Machine-learning estimates, not calculations

estimated HSE06 run on wurtzite AlN in P63mc, Hf on Al's site next to Sb on Al's site (remark: shallow levels aren't counted) finished: trap level E_t − E_v (2-/-) = 5.46 eV
surrogate HSE06 run on alpha-quartz silicon dioxide, Re_Si–H_i pair (remark: shallow levels aren't counted) finished: trap level E_t − E_v (0/+) = 3.9 eV
ML-predicted HSE06 run on monoclinic gallia, Ti_Ga–Y_Ga pair (remark: shallow levels aren't counted) finished: trap level E_t − E_v (0/+) = 3.62 eV
surrogate HSE06 run on cubic yttrium(III) oxide, Hf_Y–C_i pair (remark: shallow levels aren't counted) finished: trap level E_t − E_v (+/2+) = 2.5 eV
estimated HSE06 run on bixbyite In2O3 in Ia-3, Ag on In's site next to B on In's site (remark: shallow levels aren't counted) finished: trap level E_t − E_v (+/2+) = 0.26 eV
estimated HSE06 run on 2H-molybdenum(IV) sulfide, H_i–Na_i pair (remark: shallow levels aren't counted) finished: trap level E_t − E_v (0/2+) = 0.49 eV
ML-HSE06 run on ordered Hf0.5Zr0.5O2 in Pc, monoclinic, Ag_Hf–Si_Hf pair, long-range-ordered alloy (remark: shallow levels aren't counted) finished: trap level E_t − E_v (5-/3-) = 5.49 eV
ML-predicted HSE06 run on gallium(III) arsenide, B_Ga–Ni_i pair (remark: shallow levels aren't counted) finished: trap level E_t − E_v (0/+) = 0.2 eV
surrogate HSE06 run on fluorite cerium(IV) oxide, Li_Ce–Re_Ce pair (remark: shallow levels aren't counted) finished: trap level E_t − E_v (+/2+) = 1.11 eV
ML-estimated HSE06 run on BN in F-43m, Hf on B's site next to K on B's site (remark: shallow levels aren't counted) finished: trap level E_t − E_v (0/+) = 1.72 eV
ML-estimated HSE06 run on monoclinic zirconium oxide, Li_Zr–Y_Zr pair (remark: shallow levels aren't counted) finished: trap level E_t − E_v (-/0) = 1.13 eV
surrogate HSE06 run on 4H-carborundum, Sr_C–C_i pair (remark: shallow levels aren't counted) finished: trap level E_t − E_v (-/0) = 2.53 eV